Q: What does ML-DFT (r2SCAN) give for the (10-10) surface of Y3CuSiO7 [P63]?
A: The E_vac − E_VBM is 4.91 eV.

Q: What does ML-r2SCAN with HSE06's shift give for Si32.3Hf1.7O62N4 glass (remark: a learned potential made the glass; this method failed a lab check)?
A: The estimated Tauc bandgap Eg is 6.20 eV.

Task: estimate the ML-hybrid DFT (HSE06) result for Fr2I6LiTm [I4/m] (remark: 4f levels left out).
Answer: estimated electronic band gap 4.21 eV

Q: What does ML-DFT (r2SCAN) give for MoN4Sc2(101) surface [Pnma] (from the bulk band edges)?
A: The E_vac − E_VBM is 5.09 eV.

Q: What does ML-r2SCAN with HSE06 band edges give for V_Se in CdCu2SSe3Si [Cm] (remark: further charges may be stable)?
A: The trap level Et − Ev (0/-1) is 1.52 eV.

Task: estimate the ML-r2SCAN with HSE06 band edges result for the vanadium diboride–In2AsP (001) interface (remark: this method failed a lab check).
Answer: n-type SBH -0.09 eV

Task: estimate the ML-r2SCAN+rVV10 with HSE06 band edges result for V on Ge's site in Ga4GeSb2Te [I-42m] (in the growth that favours it most) (remark: further charges may be stable).
Answer: formation energy ΔEf with the Fermi level at the center of the bandgap 1.45 eV

Q: What does ML-r2SCAN with HSE06 band edges give for Li_Sr in Ca2O2SSeSr2 [P3m1] (remark: further charges may be stable)?
A: The trap level Et − Ev (+1/0) is 0.23 eV.

Q: What does ML-r2SCAN and r2SCAN+rVV10 give for BaFTe2Y [P4/mmm]?
A: The optical permittivity ε_opt is 6.25.

Q: What does ML-r2SCAN+D4 give for Ta15ReS31 [Cm]?
A: The bulk modulus B0 is 46.9 GPa.

Task: estimate the ML-DFT (r2SCAN) result for Fe24GeO32Sr7 [R3m].
Answer: bulk modulus B0 130 GPa

Q: What does ML-r2SCAN with HSE06 band edges give for ZrC on Si(110), with segregated P (remark: this method failed a lab check)?
A: The n-type SBH is 0.38 eV.

Q: What does ML-DFT (r2SCAN) give for the (21-30) surface of Sr2Ge [P63/mmc]?
A: The surface energy γ is 0.60 J m⁻².

Q: What does ML-DFT (r2SCAN) give for BiNb4W5 [P4/m]?
A: The plasma frequency is 3.73 eV.

Task: estimate the ML-r2SCAN+rVV10 result for Ta15.4Hf15Ca5.4O45N19.3 glass (remark: a learned potential made the glass).
Answer: mass per unit volume 8.51 g/cm3

Q: What does ML-DFT (r2SCAN) give for CaGe3Nb [P6_3/mmc]?
A: The plasma frequency is 3.03 eV.

Q: What does ML-r2SCAN+rVV10 with HSE06 band edges give for Pbca PdS2(001) on C2/m CuNbO3(110)?
A: The VBO (PdS2 relative to CuNbO3) is 1.06 eV.

Task: estimate the ML-r2SCAN+rVV10 with HSE06 band edges result for F_Se in Cu2GaInSe2Te2 [C2] (defect formation energy minimized over growth conditions) (remark: further charges may be stable).
Answer: formation energy ΔEf with the Fermi level at the center of the bandgap 1.62 eV

Task: estimate the ML-HSE06 + spin-orbit coupling result for the zinc telluride/CdTe0.4375Se0.5625 heterojunction grown on CdTe(110) (remark: this method failed a lab check).
Answer: CBO (CdSe0.5625Te0.4375 relative to ZnTe) -0.76 eV

Task: estimate the ML-r2SCAN+rVV10 result for S3Tl3Y(001) surface [P2_1/m].
Answer: E_vac − E_VBM 4.63 eV

Q: What does ML-HSE06 + spin-orbit coupling give for the Al0.3125In0.6875P/aluminum arsenide heterojunction grown on Al0.875Ga0.125As(001) (remark: this method failed a lab check)?
A: The CBO (AlAs relative to In0.6875Al0.3125P) is -0.13 eV.

Q: What does an ML model of a dielectric-dependent hybrid + spin-orbit coupling give for β-Al1.5Ga0.5O3/β-AlGaO3 on β-Ga2O3(−201) (remark: this method failed a lab check)?
A: The VBO (β-Al1.5Ga0.5O3 relative to β-AlGaO3) is -0.18 eV.

Q: What does ML-DFT (r2SCAN) give for (Hf0.54Sn0.38Ti0.08)O2 glass (remark: a learned potential made the glass)?
A: The low-frequency dielectric constant is 17.4.

Task: estimate the ML-r2SCAN+rVV10 result for amorphous Cu63Nb28W9 oxide (remark: a learned potential made the glass).
Answer: formation energy -1.96 eV/atom